Estimates, from a fitted model

# ML-estimated Debye temperature [K]; ML-estimated α_L [10⁻⁶/K]; ML-estimated thermal conductivity [W/mK]
GdRuC₂ = 409, 7.5, 15.1
SrCo₅As₃ = 338, 15, 2.31
Tb₃Zn₁₀Ta₆Cu₁₂ = 298, 12, 20.6
GdTc = 215, 9, 14.7
SmCoGe₅ = 321, 14, 14.4
H₈C₂₃N₅ = 362, 24, 7.0
Nb₅Si₂.₂P₀.₈ = 442, 8, 16.4
HoOs2Sn2 = 235, 9, 12.8
ErNiW₂ = 255, 8, 16.1
Gd₃S₂Li₃O₁₂ = 427, 13, 2.54
ZrS₀.₂₁P₁.₇₉ = 489, 10, 6.6
hexagonal GdMnP (P6̄2m, no. 189) = 340, 13, 3.18
PrZr₂ = 201, 8, 10.5
DyPtP = 266, 11, 13.2
SrAg2SnSe4 = 164, 15, 0.494
NaMg3Sb4O12 = 512, 11, 3.13
Mo2Al2C = 449, 8, 13.4
Ti₂Rh = 362, 10, 22.2
YbCo₄O = 325, 12, 12.2
ZrCuSn = 333, 12, 15.7
NdMo₄P₁₂ = 526, 7.8, 6.1
Zr₂Ni₀.₁Fe₀.₉ = 256, 10, 8.8
tetragonal La₁.₂Ga₁.₈Co₂Tl₂N₂.₉ (I4/mmm, no. 139) = 275, 14, 9.3
InGe₂Sb₃ = 219, 13, 13.6
LuMg₂ = 268, 16, 25.4
Sr6Mn2Pt3Se14 = 201, 15, 0.81
Ga₂Ag₂Se₀.₀₃TeS₂.₉₇ = 223, 7.1, 0.74
V5N6 = 765, 9, 14.7
Ge₀.₀₆Sn₀.₉₄ = 204, 14, 28.5
Hf₃In = 248, 9, 14.6
Gd7Cu3 = 185, 16, 5.7
NiSiP₂ = 483, 9, 18.3